Estimated by a model fitted to DFT

film of Pm-3m YAg(100) on Fd-3m Ge(111)
functional: ML-estimated r²SCAN+rVV10
remark: this method failed a lab check: work of separation
work of separation W_sep: 2.85 J m-2